Provenance: each value below was estimated by a machine-learned model emulating the named method, and none was calculated or measured. Some random noise has been added.

The surrogate HSE06 functional places the total complex binding energy (summed formation energies of the neutral constituents minus that of the neutral cluster) for a vacant site bordered by one As and one In in substitutional positions in Ge at about 2.9 eV.
Evaluating the incremental binding energy (separate cluster and interstitial minus the combined complex, all neutral) for the Ni_i defect trapped by a single Ga3V defect in Si with surrogate HSE06 gives 1.7 eV.
The surrogate HSE06 number for the interstitial binding energy (relative to the existing neutral cluster and a distant neutral interstitial, positive if bound) of a monovacancy with one As substituted in its first shell in silicon with one Cl atom in an interstitial position attached is 4.04 eV.
Surrogate HSE06 | Ag at a site normally held by Si in the first coordination shell of one Mo atom in place of a host Si atom in silicon | pair binding energy (neutral charge states, negative if unbound) | 0.0 eV
Checked the surrogate HSE06 defect-defect binding energy for Al at a site normally held by Ge as a nearest neighbour of a single Si atom replacing Ge in Ge (Fd-3m) (remark: all defects neutral) and got 0.46 eV.
Note that the surrogate HSE06 neutral-interstitial binding energy for a vacant site bordered by three Si in substitutional positions in germanium after capturing the Nb interstitial is 3.67 eV.
In the surrogate HSE06 description of the Mo interstitial paired with the Zn interstitial at nearest-neighbour distance in silicon, the pair binding energy (neutral charge states, negative if unbound) is 1.0 eV.
